{"formula": "BaCa2Y6O12", "sg": "P-6", "xc": "ML-DFT-HSE06", "electronic permittivity": 3.74}
{"formula": "InAs0.75P0.25/In0.4375Ga0.5625As0.75Sb0.25 on InP(001)", "xc": "ML-HSE06+SOC", "remark": "this method failed a lab check", "electron barrier from the first layer into the second [eV]": 0.15}
{"formula": "MgSe/AlP0.375Sb0.625 on InP(110)", "xc": "ML-HSE06+SOC", "remark": "this method failed a lab check", "electron barrier from the first layer into the second [eV]": -0.05}
{"formula": "junction between In0.1875Ga0.8125As and ZnSe on a (001) GaAs substrate", "xc": "ML-HSE06+SOC", "remark": "this method failed a lab check", "hole barrier from the first layer into the second [eV]": 0.98}
{"formula": "Co3Fe5O12", "sg": "R-3", "xc": "ML-DFT-r2SCAN", "electronic permittivity": 7.45}
{"formula": "C14H20Co3N22O10", "sg": "P-1", "xc": "ML-r²SCAN+rVV10", "hole mass [m_e]": 17.5}
{"formula": "Mo3FeCo8BeGa3", "sg": "P3m1", "xc": "ML-r²SCAN, from the Fermi surface", "mean plasma frequency [eV]": 2.34}
{"formula": "Se58Sb16Te15Ge11 glass", "xc": "ML-r²SCAN+rVV10", "remark": "a learned potential made the glass", "formation energy [eV/atom]": -0.11}
{"formula": "Cd(0001) on NaF(001) (rock salt structure)", "xc": "ML-r²SCAN+rVV10 with HSE06 band edges", "electron barrier [eV]": 3.68}
{"formula": "In2O3-SnO2-MgO glass (molar ratio 27.4:54.8:17.8)", "xc": "ML-r²SCAN+rVV10", "remark": "a learned potential made the glass", "formation energy [eV/atom]": -1.89}
{"formula": "Rb3SbS3", "sg": "P213", "xc": "ML-r²SCAN+rVV10", "bulk modulus [GPa]": 16.6}
{"formula": "In3AlAs4", "sg": "I-42m", "case": "As vacancy, in the growth that favours it most", "xc": "ML-r²SCAN+rVV10 with HSE06 band edges", "remark": "further charges may be stable", "formation energy with Fermi level in mid gap [eV]": 2.05}
{"formula": "CsSr4YAs4", "sg": "C2/m", "xc": "ML-r²SCAN+rVV10", "shear modulus [GPa]": 11.3}
{"formula": "HfSi", "sg": "Fm-3m", "case": "(100) surface", "xc": "ML-DFT-r2SCAN", "work function [eV]": 4.45}
{"formula": "Pd2C (01-12)", "sg": "P-3m1", "xc": "ML-DFT-r2SCAN", "work function [eV]": 4.78}
{"formula": "LaAu4Ge2 (0 0 1)", "sg": "Cmmm", "xc": "ML-DFT-r2SCAN", "work function [eV]": 4.25}